Output of a DFT surrogate for real and hypothetical materials (not simulated directly):

With ML-r²SCAN0, we obtain for silver hexafluorotitanate [P4$_{2}$/mnm] an ε(0) of 8.